# Output of a DFT surrogate for materials that may not exist (not first-principles results)

1. tetragonal AsLi3O4 (I-42m), (110) surface plane: ML-DFT (r2SCAN) surface energy 0.83 J/m²
2. monoclinic B2O7Si2 (C2/c), B antisite on the Si site (B_Si): ML-DD-RSH-CAM (remark: further charges may be stable) transition level above valence band (+1/0) 2.05 eV
3. copper dialuminide/silicon(111) Schottky contact, with Hf segregated at the interface: ML-r²SCAN with HSE06 band edges (remark: this method failed a lab check) electron barrier 0.42 eV
4. zinc telluride/In0.8125Al0.1875As0.3125Sb0.6875 heterostructure grown on In0.25Al0.75Sb(001): ML-HSE06 with spin–orbit coupling (remark: this method failed a lab check) hole barrier from the first layer into the second -0.44 eV
5. NaLiBe3O4 (C2/m), interstitial O: an ML model of the study of a defect (r²SCAN, against HSE06's band edges) (remark: further charges may be stable) defect's formation energy in mid-gap, under the growth that favours it 2.04 eV
6. melt-quenched amorphous Si0.54La0.46O1.77: ML-r²SCAN+rVV10 (remark: a learned potential made the glass) formation energy -3.40 eV/atom
7. Ca0.5Pb0.5SnO3/LaAl0.5Sc0.5O3 heterostructure grown on GdScO3(001): an ML model of a dielectric-dependent hybrid with spin–orbit coupling (remark: this method failed a lab check) electron barrier from the first layer into the second 2.11 eV
8. monoclinic OS2Sm2 (P2_1/c): ML-DFT (r2SCAN) static dielectric constant 16.8
9. orthorhombic CuPb2Pt2SbZr3 (Amm2), (010) surface plane: ML-DFT (r2SCAN) surface energy 1.04 J/m²
10. (Rb,Zr)Ox-inserted amorphous SiO2/HfO2 (inserted cations: 50% Rb, 50% Zr): ML-DFT (r2SCAN) (remark: a learned potential made the glass; this method failed a lab check; the HfO2 is largely crystalline) threshold shift -1.154 V
11. rhombohedral calcium cyanamide (01-12)/cubic gallium antimonide (110): ML-r²SCAN+rVV10 with HSE06 band edges valence offset (film less substrate) -2.23 eV
12. melt-quenched amorphous Si0.8La0.15Ti0.05O1.925: an ML model of a learned potential density 2.81 g/cm³
13. In0.1875Al0.1875Ga0.625As/Al0.5625Ga0.4375As heterostructure grown on GaAs(001): ML-HSE06 with spin–orbit coupling (remark: this method failed a lab check) electron barrier from the first layer into the second 0.34 eV
14. film of cadmium(0001) on zirconia(001) (tetragonal zirconia structure): ML-r²SCAN+rVV10 with HSE06 band edges electron barrier 0.79 eV
15. orthorhombic Au2PtS4Sn (Pmn2_1), S vacancy defect (Vac_S): ML-hybrid DFT (HSE06) (remark: further charges may be stable) transition level above valence band (0/-1) 1.10 eV
16. tetragonal F4MgSr (I4/mcm): ML-r²SCAN+U+rVV10 shear modulus 30.0 GPa